Compound, Space group, System, Method, Remark, Result
Ag₃(SO₄)F, P4̄3m, -, ML-r2SCAN, -, largest longitudinal e 0.60 C/m²
GdVO₄(110) covered by GaS(0001), -, -, ML-r2SCAN+rVV10 with HSE06 band edges, 4f levels left out, conduction offset (film less substrate) 0.41 eV
CoMnS2, P-4m2, -, ML-r2SCAN+U+rVV10 and HSE06, -, largest clamped film e31f 0.44 C/m²
Mn₂AlV₃O₁₂F₃, P3, -, ML-r2SCAN+rVV10, -, cohesive energy 5.56 eV/atom
BaNi₂P₂O₁₀, C2/m, -, ML-r2SCAN, -, birefringence 0.448
Li₂RbBi₂Br₉, P321, -, ML-r2SCAN+rVV10, -, electron mass (along c) 1.05 m_e
Ce₂ThTiAs₂O₁₁, Cmc2₁, -, ML-r2SCAN, -, elastic constant (C44) 40.9 GPa
Ba₂Ca₄Mg₃Sb₆, Cmc2₁, -, ML-r2SCAN+rVV10 and r2SCAN, -, hole Frohlich coupling 0.79
Cs₂ZnTiS₄, Fddd, -, ML-r2SCAN, -, mean phonon frequency 177 cm-1
DyBi2O4Cl, P4/nbm, at 300 K, ML-r2SCAN, -, frequency below which heat is carried (90%) 308 cm-1
Ca₃PtAl₈O₁₆, Cm, -, ML-r2SCAN, -, net magnetic moment 0.000 μB/atom
TiTe5, Cmcm, -, ML-r2SCAN+rVV10, -, isochoric specific heat at 298 K 0.212 J/(g K)